Surrogate-model predictions

Within estimated r2SCAN+rVV10, Pm$\bar{3}$m PrMg(100) on a Fm$\bar{3}$m YP(100) substrate is found to have a work of separation (WoS) of 1.66 J m-2.

Pnma SrNbO3(010) on Pnma LaInO3(001) was studied in estimated r2SCAN+rVV10 (remark: this method failed a lab check: work of separation), where its work of separation (WoS) equals 2.46 J m-2.

C2/m Lu2Si2O7(110) on Cmce P(010) was studied in estimated r2SCAN+rVV10, where its work of separation (WoS) equals 0.3 J m-2.

Within estimated r2SCAN+rVV10, R$\bar{3}$c LaCuO$_{3}$(11$\bar{2}$0) on a P6/mmm AlB$_{2}$(0001) substrate is found to have a work of separation (WoS) of 5.49 J m-2.